# Values estimated by a neural network for possibly hypothetical materials (not simulated directly)

Ag2CdSnTeSe3 (Cm), Cd vacancy, in the growth that favours it most by ML-r²SCAN+rVV10 with HSE06 band edges (remark: further charges may be stable) -> formation energy with Fermi level in mid gap 1.2 eV